crystal  symmetry  case  functional  isotopically pure lattice thermal conductivity [W/(m K)]
AlGaPN  Aem2  at 300 kelvin  ML-r²SCAN+rVV10  72